compound & symmetry & case & method & result \\
\hline
Mg$_5$Cu$_4$Zn & P4/mmm, no. 123 & (001) surface & ML-r2SCAN meta-GGA & E$_{ads}$ of CO (r2SCAN) -0.78 eV \\
Ba$_2$CdSnTe$_4$ & I-4, no. 82 & (110) surface & an ML model of the study of adsorption in HSE06 (starting from r2SCAN's structures) & adsorption energy E$_{ads}$ of OH calculated with the HSE06 hybrid functional 0.31 eV \\
YIrFe$_2$ & Fm-3m, no. 225 & (100) surface & an ML model of the study of adsorption in HSE06+D4 (starting from r2SCAN's structures) & adsorption energy ΔE_H calculated with HSE06+D4 -0.81 eV \\
NbSi & F-43m, no. 216 & (110) surface & an ML model of the study of adsorption in HSE06 (starting from r2SCAN+rVV10's structures) & adsorption energy E$_{ads}$ of CO calculated with the HSE06 hybrid functional -1.51 eV \\
RuCo$_7$ & Fm-3m, no. 225 & (210) surface & ML-RPBE & DFT-RPBE adsorption energy E$_{ads}$ of O -0.30 eV \\
Ca$_2$PtP$_2$ & C2/m, no. 12 & (10-1) surface & an ML model of the study of adsorption in HSE06 (starting from r2SCAN's structures) & HSE06 ΔE$_{ads}$(O) -0.56 eV \\
ZnIn3SnP5 & C222 & (101) surface & an ML model of the study of adsorption in HSE06+D4 (starting from r2SCAN's structures) & adsorption energy ΔE_H calculated with HSE06+D4 -0.38 eV \\
CaMgC2 & P4/nmm & (102) surface & ML-RPBE & DFT-RPBE adsorption energy E$_{ads}$ of H -0.44 eV \\
Ba$_3$SrO$_4$ & R3m, no. 160 & (10-14) surface & an ML model of the study of adsorption in HSE06 (starting from r2SCAN's structures) & adsorption energy E$_{ads}$ of NH$_3$ calculated with the HSE06 hybrid functional -0.67 eV \\
Zr4Ge3Si & P21/m & (001) surface & an ML model of the study of adsorption in HSE06 (starting from r2SCAN's structures) & HSE06 ΔE$_{ads}$(O) -0.99 eV \\
Ru$_2$Ir$_3$ & C2/c, no. 15 & (20-1) surface & ML-r2SCAN meta-GGA & hydrogen adsorption energy calculated with the r²SCAN functional -0.63 eV \\
Ca$_6$SnO$_8$ & Fm-3m, no. 225 & (111) surface & ML-RPBE & DFT-RPBE adsorption energy E$_{ads}$ of H -1.04 eV \\
DyNiGe3 & C2/m & (010) surface & ML-RPBE & DFT-RPBE adsorption energy E$_{ads}$ of H -0.13 eV \\
CsY2AsS2 & P-3m1 & (01-14) surface & ML-RPBE & DFT-RPBE adsorption energy E$_{ads}$ of H 0.66 eV \\
Fe$_3$Mn & Pm-3m, no. 221 & (110) surface & ML-RPBE & DFT-RPBE adsorption energy E$_{ads}$ of H -0.57 eV \\
YN$_2$ & C2/c, no. 15 & (10-1) surface & an ML model of the study of adsorption in HSE06 (starting from r2SCAN's structures) & HSE06 ΔE$_{ads}$(S) -0.97 eV \\
TaCo3Zn2 & P-3m1 & (0001) surface & ML-RPBE & DFT-RPBE adsorption energy E$_{ads}$ of H -0.38 eV \\
Zr$_{16}$TiAl$_5$CoCu$_2$Ir & Cmm2, no. 35 & (021) surface & ML-BEEF-vdW, on RPBE's structures & adsorption energy ΔE$_{ads}$ of CO calculated with the BEEF-vdW functional -2.98 eV \\
NbFeSb & P-62m & (11-21) surface & an ML model of the study of adsorption in HSE06 (starting from r2SCAN+rVV10's structures) & HSE06 ΔE$_{ads}$(H) -1.00 eV \\
Ag$_5$Zn$_2$Al$_5$ & C2/m, no. 12 & (001) surface & an ML model of the study of adsorption in HSE06+D4 (starting from r2SCAN's structures) & adsorption energy ΔE_H calculated with HSE06+D4 0.07 eV \\
Th$_3$Ga$_2$S$_2$ & Immm, no. 71 & (102) surface & ML-RPBE & *COOH adsorption energy ΔE from RPBE -1.48 eV \\
Ho$_2$Au$_2$In & P4/mbm, no. 127 & (201) surface & ML-r2SCAN meta-GGA & hydrogen adsorption energy calculated with the r²SCAN functional -0.58 eV \\
Ni$_8$SbAs$_2$ & C2/m, no. 12 & (100) surface & an ML model of the study of adsorption in HSE06+D4 (starting from r2SCAN's structures) & adsorption energy ΔE_S calculated with HSE06+D4 -1.56 eV \\
Zr$_5$RhZn$_4$ & P4/mmm, no. 123 & (001) surface & an ML model of the study of adsorption in HSE06+D4 (starting from r2SCAN+rVV10's structures) & adsorption energy ΔE_H calculated with HSE06+D4 -0.94 eV \\